Task: estimate the ML-r²SCAN result for LuHf2Ni12B12 (space group No. 123).
Answer: 450 nm reflectance 46.3 %

Q: What does ML-r²SCAN give for Sm15Si2Rh9Au7 (space group No. 123)?
A: The 450 nm reflectance is 43.7 %.